Note: every value here is a machine-learned estimate of the named method's result; none was calculated or measured. Some random noise has been added.

Property: neutral-state binding energy; system: the Mn_i defect and one Pd atom in place of a host Si atom side by side in ZrSiO4 (I41/amd); estimated HSE06 value: 6.46 eV.
The estimated r2SCAN+rVV10 relaxed interfacial work of separation for YVO4(100) (zircon structure) coated with Re(0001), with B impurities at 7.9e14 cm⁻² at the boundary (remark: this method failed a lab check: a work of adhesion's change between two substrates) is about 0.8 J/m².
Estimated segregation energy (negative when the best interface site is more stable than a site inside the semiconductor) for an interface between NbAl3 and Si(001) containing a substitutional C atom (remark: an idealized interface) (estimated r2SCAN): about -0.4 eV.
We consider one Mn atom in an interstitial position in the first coordination shell of one Fe atom in place of a host Zn atom in ZnTe, for which the estimated HSE06 association energy (energy released on pairing, with all species neutral) is 2.2 eV.
According to estimated r2SCAN+rVV10, the work of separation (relaxed separated slabs minus the joined interface, per unit area, with the impurity on its preferred side) for the Hf(0001)/CoSi(001) (FeSi structure) stack with 9.4 atoms of Mg per square nanometre between the layers (remark: this method has passed no lab check, and failed one on pairs that react) equals about 2.92 J/m².
